Estimated by a model fitted to DFT

- hexagonal Ti(0001) deposited on tetragonal AlInAs2(100) [zincblende (110)]: ML-predicted r2SCAN+rVV10 (remark: this method failed a lab check: work of separation) work of separation (WoS) 2.6 J/m^2
- P-6m2 LiPd(0001) on Fd-3m Ca2Ta2O7(110): ML-predicted r2SCAN+rVV10 (remark: this method failed a lab check: work of separation) work of separation (WoS) 0.9 J/m^2
- cubic HoTl(100) deposited on TaN(10-11) (P-6m2): ML-predicted r2SCAN+rVV10 work of separation (WoS) 3.6 J/m^2
- cubic Ir(100) deposited on trigonal La2O3(0001): ML-predicted r2SCAN+rVV10 (remark: this method failed a lab check: work of separation) work of separation (WoS) 1.7 J/m^2
- Fddd Sc2Te3(001) on I4/mmm SnF4(001): ML-predicted r2SCAN+rVV10 work of separation (WoS) 0.5 J/m^2
- Cmcm Nb2B3(111) on P-3m1 Ni2In3(0001): ML-predicted r2SCAN+rVV10 work of separation (WoS) 2.3 J/m^2
- tetragonal FePt(100) deposited on orthorhombic InGaN2(010) [wurtzite (10-10)]: ML-predicted r2SCAN+rVV10 (remark: this method failed a lab check: work of separation) work of separation (WoS) 2.4 J/m^2
- hexagonal ScB2(0001) deposited on tetragonal Hf2Si(101): ML-predicted r2SCAN+rVV10 work of separation (WoS) 4.7 J/m^2
- Pnma PdGe(101) on Fm-3m YN(100): ML-predicted r2SCAN+rVV10 (remark: this method failed a lab check: work of separation) work of separation (WoS) 1.5 J/m^2
- Pbcn Mo2C(101) on Pnma GeSe(100): ML-predicted r2SCAN+rVV10 (remark: this method failed a lab check: work of separation) work of separation (WoS) 2.1 J/m^2
- B1 LiH(100) deposited on tetragonal Si3Ge(210) [diamond structure (310)]: ML-predicted r2SCAN+rVV10 work of separation (WoS) 0.8 J/m^2
- monoclinic ZrS3(001) deposited on cubic RbAu(110): ML-predicted r2SCAN+rVV10 work of separation (WoS) 0.4 J/m^2
- Fm-3m Cu(100) on R-3m Ba3As2O8(01-15): ML-predicted r2SCAN+rVV10 (remark: this method failed a lab check: work of separation) work of separation (WoS) 0.9 J/m^2
- orthorhombic BaPd(010) deposited on CuAu-type NbIr(101): ML-predicted r2SCAN+rVV10 work of separation (WoS) 1.9 J/m^2
- hexagonal Pd2Ge(10-10) deposited on orthorhombic Ti9Se2(010): ML-predicted r2SCAN+rVV10 work of separation (WoS) 3.1 J/m^2
- hexagonal MoP(10-11) deposited on orthorhombic Cr3C2(001): ML-predicted r2SCAN+rVV10 work of separation (WoS) 4.3 J/m^2
- trigonal MgCl2(0001) deposited on tetragonal Ba2PbO4(110): ML-predicted r2SCAN+rVV10 work of separation (WoS) 0.2 J/m^2
- tetragonal TiSb2(110) deposited on cubic V3Sb(100): ML-predicted r2SCAN+rVV10 work of separation (WoS) 2.7 J/m^2
- stannite-type Cu2CdGeTe4(110) deposited on tetragonal CuAlS2(101): ML-predicted r2SCAN+rVV10 work of separation (WoS) 0.6 J/m^2
- Ni(001) on Hf-ended HfB2(0001) (aluminium diboride structure): ML-predicted r2SCAN+rVV10 (remark: this method has passed no lab check, and failed one on pairs that react) interfacial cleavage energy 5.4 J/m^2
- B2 YbIn(100) deposited on orthorhombic Nb2C(011): ML-predicted r2SCAN+rVV10 work of separation (WoS) 2.4 J/m^2
- M'-type GdTaO4(11-1) deposited on monoclinic InTaO4(11-1): ML-predicted r2SCAN+rVV10 work of separation (WoS) 2.2 J/m^2
- Fd-3m ZnAl2S4(110) on I-42d SiO2(100): ML-predicted r2SCAN+rVV10 work of separation (WoS) 2 J/m^2
- Ni(111) in contact with NaF(001) (rock salt structure): ML-predicted r2SCAN+rVV10 (remark: this method failed a lab check: a work of adhesion's change between two substrates) interfacial cleavage energy 0.4 J/m^2
- Pm-3m BaMoO3(100) on Fm-3m YN(100): ML-predicted r2SCAN+rVV10 (remark: this method failed a lab check: work of separation) work of separation (WoS) 1.8 J/m^2
- Fdd2 Au2O3(110) on Pnma LaGaO3(110): ML-predicted r2SCAN+rVV10 work of separation (WoS) 1.9 J/m^2
- hexagonal Sr(0001) deposited on monoclinic LuNbO4(010): ML-predicted r2SCAN+rVV10 (remark: this method failed a lab check: work of separation) work of separation (WoS) 0.9 J/m^2
- rhombohedral NaScO2(10-14) deposited on cubic ZrO2(111): ML-predicted r2SCAN+rVV10 work of separation (WoS) 1.1 J/m^2
- I4/mcm Cr5B3(001) on Fm-3m PtIn2(111): ML-predicted r2SCAN+rVV10 work of separation (WoS) 3.1 J/m^2
- P-6m2 LiPd(0001) on P63/mmc Sc2O2S(0001): ML-predicted r2SCAN+rVV10 (remark: this method failed a lab check: work of separation) work of separation (WoS) 1.3 J/m^2
- tetragonal Nb4O5(201) deposited on orthorhombic Hf3AlN(001): ML-predicted r2SCAN+rVV10 work of separation (WoS) 3 J/m^2
- rhombohedral Al2O3(0001) deposited on trigonal CaMg2Bi2(0001): ML-predicted r2SCAN+rVV10 work of separation (WoS) 2.2 J/m^2